Values estimated by a neural network for real and hypothetical materials (not first-principles results):

When interstitial fluorine (F_i) diffusion in Tl2RuBr2F4 [P-1] (ion charge: -1, path: the easiest) is calculated with ML-r2SCAN on a learned potential's paths, the barrier height for migration is 0.31 eV.

When interstitial silver (Ag_i) diffusion in Zn2InFeAg2Se6 [P2] (ion charge: 1, path: the easiest) is calculated with ML-r2SCAN+rVV10 on a learned potential's paths, the barrier height for migration is 0.11 eV.

We ran ML-r2SCAN+rVV10 on a learned potential's paths on Cd migration by the interstitial mechanism in HgCd7S8 [P2/m] (charge: 2, path: the easiest) and found that its barrier height for migration is 0.50 eV.

We ran ML-r2SCAN on a learned potential's paths on interstitial magnesium (Mg_i) diffusion in MgHfO3 [R3c] (ion charge: 2, path: the easiest) and found that its barrier height for migration is 2.18 eV.

We ran ML-r2SCAN on a learned potential's paths on interstitial carbon (C_i) diffusion in Mn2FeC [Pnma] (path: the easiest) and found that its barrier height for migration is 1.15 eV.

When vacancy-mediated barium self-diffusion in Ba2CrNbS6 [C2/m] (ion charge: 2, path: the easiest) is calculated with ML-HSE06 on a learned potential's paths, the barrier height for migration is 1.58 eV.

When vacancy-mediated oxygen self-diffusion in Na3IO4 [Cmcm] (ion charge: -2, path: the easiest) is calculated with ML-r2SCAN on a learned potential's paths, the barrier height for migration is 0.72 eV.

We ran ML-r2SCAN+U on a learned potential's paths on vacancy-mediated strontium self-diffusion in SrNiO3 [P6_3/mmc] (ion charge: 2, path: the easiest) and found that its barrier height for migration is 2.63 eV.

We ran ML-r2SCAN on a learned potential's paths on vacancy-mediated sulfur self-diffusion in AsIn2S4 [P4/nnc] (ion charge: -2, path: the easiest) and found that its barrier height for migration is 0.83 eV.

When interstitial zirconium (Zr_i) diffusion in Zr5Sn3B [P6_3/mcm] (path: the easiest) is calculated with ML-r2SCAN on a learned potential's paths, the barrier height for migration is 0.58 eV.

When Cu migration by the interstitial mechanism in CuBaS2 [R-3m] (path: the easiest) is calculated with ML-r2SCAN on a learned potential's paths, the barrier height for migration is 0.39 eV.

When vacancy-mediated hydrogen self-diffusion in U3O8(OH)2 [P-1] (ion charge: 1, path: the easiest) is calculated with ML-r2SCAN on a learned potential's paths, the barrier height for migration is 1.24 eV.